Ga25As32Se43 glass (at.%) by ML-r²SCAN (remark: a learned potential made the glass) → DC dielectric constant 13
Ga2O3-doped In2O3 glass (3 mol% Ga2O3) by ML-r²SCAN (remark: a learned potential made the glass) → DC dielectric constant 16
SiO2–B2O3–Al2O3–Y2O3 glass (75 mol% SiO2, 16.2 mol% B2O3, 4.4 mol% Al2O3, 4.4 mol% Y2O3) by ML-r²SCAN (remark: a learned potential made the glass) → DC dielectric constant 4.6
amorphous Si58Nb26Zn16 oxide by ML-r²SCAN (remark: a learned potential made the glass) → DC dielectric constant 7.5
HfO2–SrO glass (71 mol% HfO2, 29 mol% SrO) by ML-r²SCAN (remark: a learned potential made the glass) → DC dielectric constant 16
glassy Hf43Ta24Ge33 (at.%) by ML-r²SCAN (remark: a learned potential made the glass) → DC dielectric constant 18
Al2O3–La2O3–HfO2 glass (42 mol% Al2O3, 26.1 mol% La2O3, 31.9 mol% HfO2) by ML-r²SCAN (remark: a learned potential made the glass) → DC dielectric constant 16
Si0.56B0.44O0.84N0.63 glass by ML-r²SCAN (remark: a learned potential made the glass) → DC dielectric constant 4.9
Y0.93Ta0.07O0.97N0.4 glass by ML-r²SCAN (remark: a learned potential made the glass) → DC dielectric constant 20
Sn0.63Zn0.31Al0.06O0.66N0.66 glass by ML-r²SCAN (remark: a learned potential made the glass) → DC dielectric constant 18
In2O3–SnO2–GeO2 glass (31.6 mol% In2O3, 52.6 mol% SnO2, 15.8 mol% GeO2) by ML-r²SCAN (remark: a learned potential made the glass) → DC dielectric constant 15
B2O3–SiO2–CaO glass (51.5 mol% B2O3, 28.8 mol% SiO2, 19.7 mol% CaO) by ML-r²SCAN (remark: a learned potential made the glass) → DC dielectric constant 5.0
Y2O3–B2O3–Al2O3 glass (61 mol% Y2O3, 22 mol% B2O3, 17 mol% Al2O3) by ML-r²SCAN (remark: a learned potential made the glass) → DC dielectric constant 14
amorphous In41Sb35Ga24 oxide by ML-r²SCAN (remark: a learned potential made the glass) → DC dielectric constant 15
amorphous Si33Ge25Te42 by ML-r²SCAN (remark: a learned potential made the glass) → DC dielectric constant 17
amorphous Sb24As29Se31Te16 by ML-r²SCAN (remark: a learned potential made the glass) → DC dielectric constant 25
amorphous P91Fe9 oxide by ML-r²SCAN (remark: a learned potential made the glass) → DC dielectric constant 5.7
amorphous Ge18Sb11Se71 by ML-r²SCAN (remark: a learned potential made the glass) → DC dielectric constant 11
SiO2–CaO glass (74 mol% SiO2, 26 mol% CaO) by ML-r²SCAN (remark: a learned potential made the glass) → DC dielectric constant 6.2
ZnO–WO3–In2O3–SnO2 glass (47.5 mol% ZnO, 22.1 mol% WO3, 10.5 mol% In2O3, 19.9 mol% SnO2) by ML-r²SCAN (remark: a learned potential made the glass) → DC dielectric constant 15
Al0.58Hf0.42O1.35N0.24 glass by ML-r²SCAN (remark: a learned potential made the glass) → DC dielectric constant 14
Ba22As42Te36 glass (at.%) by ML-r²SCAN (remark: a learned potential made the glass) → DC dielectric constant 21
amorphous La29Hf26Al24Zr21 oxynitride with 23% N by ML-r²SCAN (remark: a learned potential made the glass) → DC dielectric constant 21
amorphous Mg57Zr25Pb10Ta8 oxide by ML-r²SCAN (remark: a learned potential made the glass) → DC dielectric constant 17